Estimates, from a fitted model

For each compound: ML-estimated band gap [eV]; ML-estimated formation enthalpy [eV/atom]
Cu2WO5 | 2.34 -1.5
Ba2LuH7 | 3.07 -0.63
InPbIO2 | 2.71 -1.3
BaCu2PtSe4 | 1.06 -0.75
Y1.8Dy0.2Na0.3O2.92 | 5.93 -3.7
Sr3LuB3O9 | 6.30 -3.3
PbMo0.8W0.2O4 | 3.44 -1.8
Pt0.12H1.88 | 7.27 0.13